Estimates, from a fitted model

For each compound: ML-estimated energy gap [eV]; ML-estimated thermal conductivity [W m⁻¹ K⁻¹]; ML-estimated bulk modulus B [GPa]; ML-estimated static relative permittivity; ML-estimated Young modulus [GPa]
K2SrGeS4, 3.76 1.32 26.8 9.3 34.5
Sr2ZnGe2Se6O, 2.51 0.83 43.6 9.9 52
SH8C4O2F4 (C2/c), 5.98 1.63 10.9 3.71 14.3
Sr(OH)Br, 5.75 2.24 29.9 7.4 35.7
CuIn0.7Al0.3Se2, 1.34 2.44 60 10.8 63
SrSe0.7S0.3, 3.85 5.4 49.2 9.6 76
Lu1.5Er0.5O3, 5.45 6.9 154 12.1 193
CsPdI0.38Br2.62, 1.65 0.54 13.8 7.0 17.1
CaH9N3C4O11F2, 6.20 1.17 23.4 5.1 29.5
Ga2S0.12Se3.88Zn, 2.48 3.21 47.6 9.8 68
CuSbPbS0.8Se2.2, 0.95 0.51 34.0 41.8 42.1
SrTi0.95Ge0.05B2O6, 3.53 4.52 107 14.9 141
KY(Te2O5)2, 3.70 1.24 36.5 18.3 54
Sr4Cd2GaSb5, 0.57 0.91 39.6 19.0 56
Hf2Cd3MoO10, 3.14 1.43 142 32.5 156
Fe2GdNdO6 (No. 62), 2.02 3.86 174 28.0 209
InGaTe3, 1.06 0.93 27.8 13.9 37.0
SrPt3O4, 0.30 7.4 208 14.3 172
Lu1.9La0.1MoO6, 3.20 2.77 138 15.7 147
MoSe1.72Te0.28, 1.45 14.9 48.1 14.7 81
CeS2Ag, 1.70 1.06 66 18.3 71
Na3PIr3O13, 0.79 2.32 57 13.4 66
LaAgSe2, 1.74 0.92 56 18.2 63
Mn0.78Fe0.22O, 3.03 4.86 143 18.5 136